Estimates for ideal, clean interfaces

Formula, Method, Separation work [J/m2]
Ti5Te4(110)/LaCu2(0001), surrogate r2SCAN+rVV10, 1.29
TcP3(100)/Mg3Nb6O11(0001), surrogate r2SCAN+rVV10, 1.37